{"formula": "ordered In₀.₂₅Al₀.₇₅Sb (103) surface", "sg": "I4̄2m", "xc": "ML-r²SCAN+rVV10", "surface formation energy [J/m2]": 0.77}
{"formula": "TaMoN2", "sg": "P-6m2", "case": "(20-23) surface", "xc": "ML-r2SCAN", "surface formation energy [J/m2]": 2.34}